Surrogate-model predictions for known or invented materials (not simulated directly)

Calculations on a (221)-oriented TiTa7 surface in Pm-3 with ML-GGA-PBEsol yield a surface energy of 2.72 J/m2.